compound  theory  remark  result
junction between In₀.₈₇₅Al₀.₁₂₅As₀.₃₇₅P₀.₆₂₅ and In₀.₉₃₇₅Ga₀.₀₆₂₅P grown on GaAs(001)  ML-HSE06+SOC  this method failed a lab check  valence band offset of In₀.₈₇₅Al₀.₁₂₅As₀.₃₇₅P₀.₆₂₅ with respect to In₀.₉₃₇₅Ga₀.₀₆₂₅P 0.19 eV
In0.3125Ga0.6875Sb/GaAs0.3125Sb0.6875 on GaSb(110)  ML-HSE06+SOC  this method failed a lab check  valence band offset of In₀.₃₁₂₅Ga₀.₆₈₇₅Sb with respect to GaAs₀.₃₁₂₅Sb₀.₆₈₇₅ 0.21 eV
junction between In₀.₀₆₂₅Ga₀.₉₃₇₅As₀.₅₆₂₅Sb₀.₄₃₇₅ and Hg₀.₀₆₂₅Cd₀.₃₇₅Mg₀.₅₆₂₅S grown on InP(001)  ML-HSE06+SOC  this method failed a lab check  valence band offset of In₀.₀₆₂₅Ga₀.₉₃₇₅As₀.₅₆₂₅Sb₀.₄₃₇₅ with respect to Hg₀.₀₆₂₅Cd₀.₃₇₅Mg₀.₅₆₂₅S 2.07 eV
junction between In₀.₈₇₅Ga₀.₁₂₅As and AlAs grown on AlSb(001)  ML-HSE06+SOC  this method failed a lab check  valence band offset of In₀.₈₇₅Ga₀.₁₂₅As with respect to AlAs 0.21 eV
junction between Zn₀.₈₇₅Cd₀.₁₂₅S and Si₀.₆₈₇₅Ge₀.₂₁₈₇₅Sn₀.₀₉₃₇₅ grown on ZnS₀.₈₇₅Se₀.₁₂₅(001)  ML-HSE06+SOC  this method failed a lab check  valence band offset of Zn₀.₈₇₅Cd₀.₁₂₅S with respect to Si₀.₆₈₇₅Ge₀.₂₁₈₇₅Sn₀.₀₉₃₇₅ -1.91 eV
Si0.8125Ge0.1875/Si0.9375Ge0.0625 on Si0.875Ge0.125(001)  ML-HSE06+SOC  this method failed a lab check  valence band offset of Si₀.₈₁₂₅Ge₀.₁₈₇₅ with respect to Si₀.₉₃₇₅Ge₀.₀₆₂₅ 0.10 eV
junction between In₀.₁₈₇₅Al₀.₈₁₂₅As and Al₀.₂₅Ga₀.₇₅As₀.₃₇₅P₀.₆₂₅ grown on Ge(001)  ML-HSE06+SOC  this method failed a lab check  valence band offset of In₀.₁₈₇₅Al₀.₈₁₂₅As with respect to Al₀.₂₅Ga₀.₇₅As₀.₃₇₅P₀.₆₂₅ -0.10 eV
junction between In₀.₆₂₅Ga₀.₃₇₅P₀.₇₅Sb₀.₂₅ and In₀.₆₂₅Ga₀.₃₇₅As₀.₃₇₅P₀.₆₂₅ grown on InAs₀.₁₈₇₅P₀.₈₁₂₅(001)  ML-HSE06+SOC  this method failed a lab check  valence band offset of In₀.₆₂₅Ga₀.₃₇₅P₀.₇₅Sb₀.₂₅ with respect to In₀.₆₂₅Ga₀.₃₇₅As₀.₃₇₅P₀.₆₂₅ 0.20 eV
junction between AlAs₀.₁₈₇₅P₀.₆₂₅Sb₀.₁₈₇₅ and In₀.₁₈₇₅Ga₀.₈₁₂₅As₀.₈₁₂₅P₀.₁₈₇₅ grown on GaAs₀.₇₅P₀.₂₅(001)  ML-HSE06+SOC  this method failed a lab check  valence band offset of AlAs₀.₁₈₇₅P₀.₆₂₅Sb₀.₁₈₇₅ with respect to In₀.₁₈₇₅Ga₀.₈₁₂₅As₀.₈₁₂₅P₀.₁₈₇₅ -0.41 eV
junction between Al₀.₄₃₇₅Ga₀.₅₆₂₅As and GaAs₀.₅₆₂₅P₀.₄₃₇₅ grown on Ge(110)  ML-HSE06+SOC  this method failed a lab check  valence band offset of Al₀.₄₃₇₅Ga₀.₅₆₂₅As with respect to GaAs₀.₅₆₂₅P₀.₄₃₇₅ -0.11 eV
In0.4375Ga0.5625As0.1875P0.8125/In0.1875Al0.3125Ga0.5As on InP(110)  ML-HSE06+SOC  this method failed a lab check  valence band offset of In₀.₄₃₇₅Ga₀.₅₆₂₅As₀.₁₈₇₅P₀.₈₁₂₅ with respect to In₀.₁₈₇₅Al₀.₃₁₂₅Ga₀.₅As -0.13 eV
junction between Zn₀.₆₈₇₅Cd₀.₃₁₂₅Se and In₀.₃₇₅Al₀.₆₂₅As₀.₇₅P₀.₂₅ grown on Zn₀.₇₅Cd₀.₂₅Se(001)  ML-HSE06+SOC  this method failed a lab check  valence band offset of Zn₀.₆₈₇₅Cd₀.₃₁₂₅Se with respect to In₀.₃₇₅Al₀.₆₂₅As₀.₇₅P₀.₂₅ -0.50 eV
junction between In₀.₅Ga₀.₅As₀.₄₃₇₅Sb₀.₅₆₂₅ and InP₀.₃₁₂₅Sb₀.₆₈₇₅ grown on GaSb(001)  ML-HSE06+SOC  this method failed a lab check  valence band offset of In₀.₅Ga₀.₅As₀.₄₃₇₅Sb₀.₅₆₂₅ with respect to InP₀.₃₁₂₅Sb₀.₆₈₇₅ -0.18 eV
junction between Hg₀.₆₂₅Mg₀.₃₇₅Te and Zn₀.₃₁₂₅Cd₀.₁₈₇₅Mg₀.₅Te grown on CdTe(001)  ML-HSE06+SOC  this method failed a lab check  valence band offset of Hg₀.₆₂₅Mg₀.₃₇₅Te with respect to Zn₀.₃₁₂₅Cd₀.₁₈₇₅Mg₀.₅Te 0.35 eV
Zn0.0625Cd0.9375Te/Zn0.3125Cd0.6875Te on Hg0.375Mg0.625Te(001)  ML-HSE06+SOC  this method failed a lab check  valence band offset of Zn₀.₀₆₂₅Cd₀.₉₃₇₅Te with respect to Zn₀.₃₁₂₅Cd₀.₆₈₇₅Te -0.03 eV
junction between In₀.₉₃₇₅Ga₀.₀₆₂₅As and Al₀.₁₈₇₅Ga₀.₈₁₂₅As grown on GaAs₀.₇₅Sb₀.₂₅(001)  ML-HSE06+SOC  this method failed a lab check  valence band offset of In₀.₉₃₇₅Ga₀.₀₆₂₅As with respect to Al₀.₁₈₇₅Ga₀.₈₁₂₅As 0.26 eV